These calculated values have been blurred a little, so none is exact.

Using approximate r²SCAN, we find that the ε(2-/3-) − Ev for a defect pair of a titanium-for-hafnium substitution and an yttrium-for-hafnium substitution in ordered Hf0.5Zr0.5O2 (Pc, #7, an ordered alloy) is 4.0 eV.
If you need the ε(0/1-) − Ev for a defect pair of a boron-for-silicon substitution and a lanthanum-for-hafnium substitution in zircon-type HfSiO4, approximate HSE gives 1.85 eV.
We consider S on N's site next to Si on B's site in BN (F-43m), for which the approximate HSE ε(1+/0) − Ev is 5.09 eV.
Note that the approximate r²SCAN ε(2+/1+) − Ev for a defect pair of a zinc-for-aluminum substitution and the aluminum vacancy in corundum (Al2O3) (remark: Zn_Al–v_Al(+2) can rearrange into a lower defect; Zn_Al–v_Al(+1) can rearrange into a lower defect; Zn_Al–v_Al can rearrange into a lower defect) is about -0.1 eV.
The approximate HSE ε(0/1-) − Ev for a defect pair of an aluminum-for-gallium substitution and an iron-for-gallium substitution in monoclinic Ga2O3 is about 3.8 eV.
Density functional theory with approximate PBE0 puts the ε(0/1-) − Ev for Sc on Hf's site next to Zr on Hf's site in HfO2 (Pca21) at about 1.1 eV.
Checked the approximate PBE0 ε(1+/0) − Ev for a defect pair of an arsenic-for-germanium substitution and the germanium vacancy in argutite (GeO2) (remark: As_Ge–v_Ge(+1) can rearrange into a lower defect; the host may rearrange around As_Ge–v_Ge(+1); the host may rearrange around As_Ge–v_Ge(0); As_Ge–v_Ge can rearrange into a lower defect) and got about 1.3 eV.
Within approximate HSE, the ε(1+/0) − Ev for a defect pair of a boron-for-silicon substitution and the silicon vacancy in 4H-SiC (remark: B_Si–v_Si(+1) can rearrange into a lower defect; B_Si–v_Si(0) can rearrange into a lower defect; B_Si–v_Si can rearrange into a lower defect; at or just beyond a band edge in HSE06) comes to 0.06 eV.
